Approximate values from a learned model for materials that may not exist (not simulated directly):

Calculations on LiPuO2 (space group P63/mmc) with ML-r2SCAN meta-GGA yield a static dielectric constant of 20.2.
Calculations on cadmium diphosphide (space group C2/c) with ML-r2SCAN meta-GGA yield a static dielectric constant of 12.2.
Calculations on zinc selenite (space group Pnma) with ML-r2SCAN meta-GGA yield a static dielectric constant of 15.9.
Calculations on Sc2CoWIO11 (space group P1) with ML-r2SCAN and HSE06 yield a static dielectric constant of 15.9.
Calculations on KNaThF6 (space group P-3) with ML-r2SCAN meta-GGA yield a static dielectric constant of 8.7.
With ML-r2SCAN meta-GGA, we obtain for BeBON (space group R3m) a static dielectric constant of 7.3.
With ML-r2SCAN meta-GGA, we obtain for Ra3AlGa2F15 (space group P212121) a static dielectric constant of 8.8.
With ML-r2SCAN and r2SCAN+rVV10, we obtain for Ba2BeIn2Se6 (space group Cc) a static dielectric constant of 12.0.